# Predictions of a model fitted to DFT for real and hypothetical materials (not simulated directly)

According to ML-HSE06, a H interstitial in ordered Mg₀.₂₅Hg₀.₇₅Te in P-43m, no. 215 (remark: further charges may be stable) has a transition level above valence band (+1/0) of 0.8 eV. At the ML-r²SCAN+rVV10 with HSE06 band edges level, a S-on-Sb antisite defect in ScSbS₃ in Pnma, no. 62 (remark: further charges may be stable) shows a transition level above valence band (+1/0) of 0.7 eV. According to ML-r²SCAN with HSE06 band edges, the O self-interstitial in Ge₂SiO₆ in P4₂/mnm, no. 136 (remark: further charges may be stable) has a transition level above valence band (+1/0) of 0.9 eV. At the ML-HSE06 level, vanadium substituting for Ti in Sm₄TiBe₃SeO₁₄ in Cc, no. 9 (remark: further charges may be stable; 4f levels left out) shows a transition level above valence band (+1/0) of 2.1 eV. According to ML-r²SCAN with HSE06 band edges, Br substituting for O in SrAu₂O₄ in I4₁/a, no. 88 (remark: further charges may be stable) has a transition level above valence band (+1/0) of 2.5 eV. At the ML-HSE06 level, a missing P atom in Sr₃Si₈P₁₄ in P2₁/c, no. 14 (remark: further charges may be stable) shows a transition level above valence band (+1/0) of 0.9 eV. According to ML-HSE06, S substituting for F in LiAuF₄ in C2/c, no. 15 (remark: further charges may be stable) has a transition level above valence band (+1/0) of 1.9 eV. According to ML-HSE06, Eu substituting for Ca in ordered Sr₀.₅Ca₀.₅O in I4₁/amd, no. 141 (remark: further charges may be stable) has a transition level above valence band (+1/0) of 3.2 eV. At the ML-r²SCAN with HSE06 band edges level, the Zn self-interstitial in Zn₂SiO₄-II (remark: further charges may be stable) shows a transition level above valence band (+1/0) of 4.2 eV. According to ML-DD-RSH-CAM, C substituting for P in CdP₂ in Pna2₁, no. 33 (remark: further charges may be stable) has a transition level above valence band (+1/0) of 0.4 eV. According to ML-r²SCAN with HSE06 band edges, interstitial Nd in K2TeS3 in P21/c (remark: further charges may be stable; 4f levels left out) has a transition level above valence band (+1/0) of 1.9 eV. According to ML-r²SCAN with HSE06 band edges, Mn substituting for Ni in In₁₂FeNi₂S₁₂ in P6₃/mcm, no. 193 (remark: further charges may be stable) has a transition level above valence band (+1/0) of 0.9 eV.